Output of a DFT surrogate for known or invented materials

crystal & symmetry & case & theory & remark & result \\
\hline
SrNiAl2 & Cmcm & - & ML-r²SCAN & - & hydrostatic bulk modulus 59 GPa \\
orthorhombic SnGaO(LuO$_{3}$) & Pnma & neutral missing oxygen atom (V$_{\mathrm{O}}$) & ML-r²SCAN & - & total magnetic moment change ΔM upon vacancy formation -0.001 Bohr magnetons \\
tetragonal Cu$_{3}$AsP & P4/nmm & - & ML-r²SCAN+rVV10 & - & single-crystal elastic constant C12 84 GPa \\
tetragonal MgGe$_{6}$Al & P4/mmm & - & ML-r²SCAN & probably metallic, and in good metals electrons carry most of the heat & κ$_{L}$,min 0.711 W/(m·K) \\
tetragonal In$_{4}$CoAg$_{7}$Sb$_{7}$Ru$_{7}$ & P4/nmm & - & ML-r²SCAN & - & unscreened Drude plasma energy 3.05 eV \\
tetragonal La$_{2}$ZnAuN & P4/mmm & - & ML-r²SCAN & - & intensity reflection coefficient at 450 nm 39.8 % \\
triclinic TaNbInGaO$_{8}$ & P$\bar{1}$ & - & ML-r²SCAN & - & e⁻ polaron binding energy 269 meV \\
monoclinic C$_{3}$H$_{9}$ClN$_{2}$O$_{2}$ & P2$_{1}$ & (10$\bar{1}$)-oriented surface & ML-r²SCAN & - & occupied surface-state energy relative to the VBM 0.326 eV \\
trigonal Zr$_{3}$Ti$_{3}$Te$_{2}$Cl$_{14}$ & P$\bar{3}$ & - & ML-r²SCAN & - & non-SOC r2SCAN band gap 0.74 eV \\
Al4Cr2SiC7 & P4/mmm & - & ML-r²SCAN & - & intensity reflection coefficient at 450 nm 33.3 % \\
tetragonal RuOs$_{5}$Pd$_{2}$ & I4/mmm & - & ML-r²SCAN & - & lowest plasma frequency ω$_{p}$ 5.13 eV \\
trigonal Sr$_{3}$Te$_{2}$S & P$\bar{3}$m1 & - & ML-r²SCAN+rVV10 and r²SCAN & - & effective longitudinal optical phonon frequency 24.9 meV \\
trigonal MgZn$_{7}$O$_{8}$ & P3m1 & chlorine on the oxygen site (Cl$_{\mathrm{O}}$), in the growth that favours it most & ML-r²SCAN with HSE06 band edges & further charges may be stable & defect formation energy of the 0 charge state for E$_{F}$ at the valence band edge 1.07 eV \\
tetragonal Cu$_{2}$Sc$_{3}$B$_{2}$N$_{3}$ & I4/mmm & - & ML-r²SCAN & - & imaginary part of the dielectric constant due to interband transitions at 1 eV 11.5 \\
hexagonal Na$_{3}$Fe$_{2}$Br$_{9}$ & P6$_{3}$/mmc & - & ML-r²SCAN+U+rVV10 & - & predicted dE_g^dir/d ln V 1.04 eV \\
rhombohedral GaYF$_{6}$ & R$\bar{3}$m & - & ML-r²SCAN shifted to the HSE06 gap & - & static electronic birefringence 0.0148 \\